Surrogate-model predictions for materials that may not exist (not first-principles results)

[ML-r²SCAN] hexagonal Pt2Ni2Cd3Mg3La2 (10-12) in #194: surface energy = 1.01 J/m2
[ML-HSE06+SOC] junction between InAsP (25% P) and AlSb, (001) orientation, at the in-plane lattice constant of GaSb (remark: this method failed a lab check): hole barrier from the first layer into the second = -0.25 eV
[ML-r²SCAN] cubic GaMn3 (111) in #225: work function = 3.88 eV
[ML-r²SCAN] tetragonal NiMn2V3 in #123: bulk modulus = 120 GPa
[ML-HSE06] monoclinic AlYSe3 (10-2) in #14, from the bulk band edges: ionization energy = 6.27 eV
[ML-HSE06] triclinic Ge7H4ZrN4O3 in #2: predicted band gap = 2.34 eV
[an ML model of a dielectric-dependent hybrid+SOC] junction between AgNbO3 and CaTiO3, (001) orientation, at the in-plane lattice constant of LaAl0.5Ga0.5O3 (remark: this method failed a lab check): hole barrier from the first layer into the second = 1.06 eV
[ML-r²SCAN+rVV10] Rb10Sr2Sn5Ge3Br30 in R3: hole mass = 0.51 m_e
[ML-r²SCAN] NiRh2Zn in Fm-3m, Ni and Rh on each other's sites, charge: 0: energy to exchange two nearby atoms = 0.00 eV
[ML-HSE06+SOC] junction between InAsSb (6.25% Sb) and AlGaAs (62.5% Al), (110) orientation, at the in-plane lattice constant of Ge (remark: this method failed a lab check): electron barrier from the first layer into the second = 0.93 eV
[ML-HSEsol] RbAgNb4Bi2S20 in P1 (remark: without LO-TO splitting): highest zone-center phonon frequency = 565 cm-1
[ML-r²SCAN] tetragonal Bi5GaCo4 in #115: formation energy = 0.22 eV/atom